Antimony replacing tin in tetragonal Sn<sub>2</sub>CdMgAs<sub>4</sub> [I-4] was studied in ML-r2SCAN+rVV10 with HSE06 band edges (remark: further charges may be stable), where its (+/0) charge transition level above the VBM equals 0.81 eV. Within ML-r²SCAN, orthorhombic Eu<sub>5</sub>B<sub>3</sub>O<sub>9</sub>Br [C222<sub>1</sub>] is found to have a m<sub>e</sub>* of 0.57 m0. The (010) surface of BaCd9CuSe5O12 [P2/c] (from the bulk band edges) was studied in ML-HSE, where its E<sub>vac</sub> − E<sub>VBM</sub> equals 5.50 eV. monoclinic SrCa<sub>2</sub>S<sub>3</sub>O<sub>9</sub> [P2<sub>1</sub>] was studied in ML-r²SCAN, where its m<sub>e</sub>* equals 6.1 m0. Within ML-r²SCAN, the (100) face of triclinic Nb<sub>3</sub>Al<sub>4</sub>B<sub>3</sub>RuO<sub>20</sub> [P-1] is found to have an E<sub>vac</sub> − E<sub>VBM</sub> of 6.56 eV. a crystalline HfCuC<sub>2</sub> gate electrode on a-Al<sub>2</sub>O<sub>3</sub> was studied in ML-r²SCAN (remark: a learned potential made the glass), where its ideal work of separation with unrelaxed surfaces equals 2.04 J m⁻². Within ML-r²SCAN, BaMn3O6 [C2/m] is found to have a bulk elastic modulus of 105 GPa. Within ML-r2SCAN+rVV10, the nickel monosilicide (001) [Pnma]/Ba<sub>4</sub>Ta<sub>2</sub>O<sub>9</sub>(0001) [P6<sub>3</sub>/m] interface (remark: this method failed a lab check) is found to have an interfacial work of separation of 0.70 J m⁻². platinum(111) on a rock salt-structured niobium nitride (110) substrate was studied in ML-r2SCAN+rVV10 (remark: this method failed a lab check), where its interfacial work of separation equals 4.00 J m⁻². A neutral oxygen vacancy in tetragonal scandium tantalate (ScTaO<sub>4</sub>) [I4<sub>1</sub>/a] (μ_O at the O-rich limit) was studied in ML-r2SCAN0, where its formation energy E<sub>f</sub> equals 6.41 eV. tetragonal Cu<sub>6</sub>MgGe<sub>2</sub> [P4/mmm] was studied in ML-r²SCAN, where its shear modulus equals 30.8 GPa. glassy Si<sub>0.69</sub>Zr<sub>0.24</sub>Ta<sub>0.07</sub>O<sub>2.03</sub> was studied in ML-r²SCAN (remark: a learned potential made the glass), where its ε<sub>s</sub> equals 6.67. Within ML-r²SCAN, cubic Rh<sub>2</sub>MgO<sub>4</sub> [Fd-3m] (temperature: 300) is found to have an average lattice thermal conductivity κ<sub>L</sub> at 300 K without isotope scattering (Boltzmann transport equation, r2SCAN) of 61 W/(m·K). the Zn<sub>0.25</sub>Cd<sub>0.75</sub>S/Zn<sub>0.25</sub>Cd<sub>0.375</sub>Mg<sub>0.375</sub>S heterojunction, strained to Ge (001) was studied in ML-HSE06 with spin–orbit coupling (remark: this method failed a lab check), where its conduction band offset of Zn<sub>0.25</sub>Cd<sub>0.375</sub>Mg<sub>0.375</sub>S with respect to Zn<sub>0.25</sub>Cd<sub>0.75</sub>S equals 0.50 eV. hexagonal AgYbGe [P-62m] was studied in ML-r²SCAN, where its intraband plasma energy at the r2SCAN level equals 2.46 eV. glassy Si<sub>0.76</sub>Ti<sub>0.15</sub>Al<sub>0.09</sub>O<sub>1.96</sub> was studied in ML-r2SCAN+rVV10 (remark: a learned potential made the glass), where its dens. equals 2.39 g/cm3. The (10-10) face of trigonal Ga<sub>3</sub>InSe<sub>4</sub> [P3m1] (from the bulk band edges) was studied in ML-HSE, where its E<sub>vac</sub> − E<sub>VBM</sub> equals 5.34 eV. Within ML-r2SCAN+rVV10 with HSE06 band edges, P42/nmc ZrO2(101) on Pm-3m BaSnO3(110) is found to have a valence band offset of ZrO<sub>2</sub> with respect to BaSnO<sub>3</sub> of 0.00 eV. Within ML-r²SCAN, glassy silicon lanthanum zirconium oxynitride (La/(Si+La+Zr) = 0.25, Zr/(Si+La+Zr) = 0.23, N/(N+O) = 0.4) (remark: a learned potential made the glass) is found to have an ε<sub>s</sub> of 16.2. β-Al0.5In0.25Ga1.25O3/β-Al1.25Ga0.75O3 on β-Al0.5Ga1.5O3(−201) was studied in an ML model of a dielectric-dependent hybrid with spin–orbit coupling (remark: this method failed a lab check), where its conduction band offset of β-Al<sub>1.25</sub>Ga<sub>0.75</sub>O<sub>3</sub> with respect to β-Al<sub>0.5</sub>In<sub>0.25</sub>Ga<sub>1.25</sub>O<sub>3</sub> equals 0.80 eV. glassy Al<sub>0.45</sub>La<sub>0.29</sub>Ca<sub>0.26</sub>O<sub>1.37</sub> was studied in ML-r2SCAN+rVV10 (remark: a learned potential made the glass), where its formation energy E<sub>f</sub> equals -3.40 eV/atom. Within ML-r²SCAN, V2B3 on GaP(001) is found to have an interface energy E<sub>int</sub> of 1.75 J m⁻². tetragonal InTiLa [P4/nmm] was studied in ML-r²SCAN, where its plasma frequency equals 2.09 eV. Within ML-r²SCAN, triclinic Ba<sub>3</sub>(PO<sub>4</sub>)<sub>2</sub>·4H<sub>2</sub>O [P-1] is found to have a m<sub>e</sub>* of 0.51 m0.